Estimates from a network trained on simulations for real and hypothetical materials (not first-principles results):

| Formula | Symmetry | Theory | Linear spin-splitting coefficient of the conduction band [eV Å] |
|---|---|---|---|
| ScSiS3 | P-31m | ML-r2SCAN+SOC | 0.0000 |
| monoclinic CaGa2SnO6 | Pc, monoclinic | ML-r2SCAN+SOC | 0.0539 |